Learned estimates of DFT results for known or invented materials (not calculations):

ML-r2SCAN run on scandium zirconium nitride (ScZr3N5) [Pbam, no. 55] finished: shear modulus μ = 117 GPa
ML-r2SCAN+rVV10 run on HfO2–MgO–Al2O3 glass (67.4 mol% HfO2, 25.7 mol% MgO, 7 mol% Al2O3) (remark: a learned potential made the glass) finished: Young's modulus E = 147 GPa